# Learned estimates of DFT results for real and hypothetical materials (not first-principles results)

We ran ML-r²SCAN on non-crystalline silicon lanthanum aluminum oxynitride (La/(Si+La+Al) = 0.27, Al/(Si+La+Al) = 0.25, N/(N+O) = 0.14) (remark: a learned potential made the glass) and found that its predicted band gap including tail states is 3.58 eV.
When MoSe<sub>4</sub>Cl (No. 2) is calculated with ML-r2SCAN+rVV10, the effective mass of holes is 1.86 m0.
When C<sub>18</sub>H<sub>16</sub>N<sub>14</sub>O<sub>2</sub>Zn (No. 2) is calculated with ML-r²SCAN, the ε<sub>elec</sub> from r2SCAN is 2.90.
When a trigonal MgBr<sub>2</sub>(0001)/cubic Ge(110) stack, lattice match 4 is calculated with ML-r2SCAN+rVV10 with HSE06 band edges, the valence-band offset (MgBr<sub>2</sub> minus Ge) is -3.34 eV.
We ran ML-r²SCAN on BaY<sub>2</sub>F<sub>8</sub> (No. 12) (remark: without LO-TO splitting) and found that its highest optical phonon frequency at Γ is 454 cm-1.
When non-crystalline lanthanum silicon oxynitride (Si/(La+Si) = 0.29, N/(N+O) = 0.39) is calculated with ML-r²SCAN (remark: a learned potential made the glass), the ΔE<sub>form</sub> is -2.59 eV per atom.
When BiGaO3/CaTiO3 on KTaO3(001) is calculated with an ML model of a dielectric-dependent hybrid + spin-orbit coupling (remark: this method failed a lab check), the valence-band offset (BiGaO<sub>3</sub> minus CaTiO<sub>3</sub>) is 0.79 eV.
When a tin-on-gallium substitution (Sn<sub>Ga</sub>) in AgGaGeS<sub>4</sub> (No. 82) is calculated with ML-HSE (remark: further charges may be stable), the donor level (+/0) above E<sub>v</sub> is 2.08 eV.
When Ta3PtC2 (R-3) is calculated with ML-r²SCAN, the formation energy is -0.67 eV per atom.
We ran ML-r²SCAN on Sc<sub>16</sub>Sb<sub>2</sub>N<sub>9</sub> (No. 173) and found that its modulus of rigidity (G) is 75 GPa.
We ran ML-r²SCAN on amorphous Hf46Ni27Al27 oxide (remark: a learned potential made the glass) and found that its static dielectric constant ε<sub>0</sub> is 15.3.
We ran ML-r2SCAN+rVV10 on I-42d MgSiAs2(110) on I-42d CdGeAs2(100) (remark: this method failed a lab check) and found that its work of separation per unit area is 0.84 J m-2.